Estimates for ideal, clean interfaces

ML-predicted r²SCAN+rVV10 gives the cubic NbRuSb (110)/rock-salt LiI (100) interface a work of separation of 0.77 J m-2.
ML-predicted r²SCAN+rVV10 gives Im-3m Mo(110) on I4/mcm CuAl2(211) a work of separation of 3.92 J m-2.
ML-predicted r²SCAN+rVV10 predicts that Im-3m V(100) on Pm-3m K3OI(100) (remark: this method failed a lab check: work of separation) has a work of separation of 1.62 J m-2.
ML-predicted r²SCAN+rVV10 gives the α-Mg3Sb2 (10-11)/ε-ZnO2H2 (010) interface a work of separation of 1.16 J m-2.
ML-predicted r²SCAN+rVV10 gives the orthorhombic CrB (010)/trigonal Te (10-10) interface (remark: this method failed a lab check: work of separation) a work of separation of 2.8 J m-2.
ML-predicted r²SCAN+rVV10 predicts that the fcc Pt (100)/rhombohedral KNdTe2 (0001) interface (remark: this method failed a lab check: work of separation) has a work of separation of 0.72 J m-2.
ML-predicted r²SCAN+rVV10 predicts that the fcc Pd (110)/B27-TiB (001) interface has a work of separation of 4.78 J m-2.
ML-predicted r²SCAN+rVV10 gives the γ′-Cu3Al (100)/trigonal SrSb2O6 (10-11) interface (remark: this method failed a lab check: work of separation) a work of separation of 1.8 J m-2.
ML-predicted r²SCAN+rVV10 predicts that the hexagonal TaB2 (0001)/trigonal TiS2 (0001) interface (remark: this method failed a lab check: work of separation) has a work of separation of 2.88 J m-2.
ML-predicted r²SCAN+rVV10 predicts that the hexagonal Dy (10-11)/monoclinic Nb2Se (001) interface has a work of separation of 2.21 J m-2.
ML-predicted r²SCAN+rVV10 gives the hexagonal Ti (10-10)/tetragonal BaTiO3 (210) interface (remark: this method failed a lab check: work of separation) a work of separation of 3 J m-2.
ML-predicted r²SCAN+rVV10 predicts that the cubic TmAu (111)/cubic ZnGa2O4 (100) interface (remark: this method failed a lab check: work of separation) has a work of separation of 3.51 J m-2.
ML-predicted r²SCAN+rVV10 predicts that Fm-3m NdTe(100) on P21/m ZrSe3(001) (remark: this method failed a lab check: work of separation) has a work of separation of 0.96 J m-2.
ML-predicted r²SCAN+rVV10 predicts that Pnma LaYO3(100) on Fm-3m SrF2(110) has a work of separation of 0.98 J m-2.
ML-predicted r²SCAN+rVV10 predicts that the rock-salt TbN (100)/cubic CaS (100) interface has a work of separation of 0.6 J m-2.
ML-predicted r²SCAN+rVV10 predicts that the cubic HfRu (111)/cubic LuRh2 (111) interface has a work of separation of 4.05 J m-2.
ML-predicted r²SCAN+rVV10 predicts that the marcasite-type NiSb2 (010)/cubic SrPd2 (100) interface has a work of separation of 1.97 J m-2.
ML-predicted r²SCAN+rVV10 predicts that the hexagonal Sm (0001)/cubic K2PdCl6 (111) interface (remark: this method failed a lab check: work of separation) has a work of separation of 2.64 J m-2.
ML-predicted r²SCAN+rVV10 gives Fm-3m SnF3(100) on C2/c Li3TaO4(001) a work of separation of 0.6 J m-2.
ML-predicted r²SCAN+rVV10 predicts that the cubic LuS (100)/body-centered tetragonal In (001) interface has a work of separation of 1.08 J m-2.
ML-predicted r²SCAN+rVV10 predicts that Cmcm HfTe5(021) on P6/mmm ThNi2(10-11) has a work of separation of 2.14 J m-2.
ML-predicted r²SCAN+rVV10 gives Pnnm Ti2Se(010) on I4/m Ti4O5(101) a work of separation of 3.08 J m-2.
ML-predicted r²SCAN+rVV10 predicts that the fcc Au (111)/chalcopyrite AgGaTe2 (101) interface (remark: this method failed a lab check: work of separation) has a work of separation of 1.04 J m-2.
ML-predicted r²SCAN+rVV10 predicts that the rock-salt InTe (111)/hexagonal YCu5 (0001) interface has a work of separation of 1.82 J m-2.